* ZrSi2 (space group Cmcm), (010) surface: ML-DFT (r2SCAN) surface energy 1.83 J/m2
* Cs₃SbF₆ (space group P2₁), sulfur substituting for fluorine: ML-DD-RSH-CAM (remark: further charges may be stable) transition level above valence band (+1/0) 3.46 eV
* YPd₇Au₄(1̄21) (space group P1̄): ML-RPBE surface energy 0.89 J/m2
* tetragonal platinum(II) sulfide (101)/fluorite calcium fluoride (110) interface: ML-r2SCAN+rVV10 (remark: this method failed a lab check) work of separation 0.59 J/m²
* BaSn₂P₂ (space group P4₂mc), phosphorus vacancy: ML-r2SCAN with HSE06 band edges (remark: further charges may be stable) transition level above valence band (0/-1) 0.70 eV
* TbInF₆ (space group P321): ML-DFT (r2SCAN) (remark: 4f levels left out) estimated band gap 6.40 eV
* scandium(0001) deposited on potassium chloride (001) (rock salt type): ML-r2SCAN+rVV10 with HSE06 band edges electron barrier 1.07 eV
* HfOs/AlGaAs₂(110) contact: ML-DFT (r2SCAN) interface energy 1.04 J/m²
* Fe in Cu at 800 K: ML-DFT (r2SCAN) free energy of segregation to grain boundaries -0.14 eV
* Rb2KTeOF5 (space group I4mm): ML-DFT (r2SCAN) shear modulus 11.3 GPa
* MgIn8Pb2 (space group I4/mmm): ML-DFT (r2SCAN) estimated band gap 0.00 eV
* Fe12OsO20 (space group I23): ML-r2SCAN, averaged at 300 K, over all directions mean hole mass 3.9 mₑ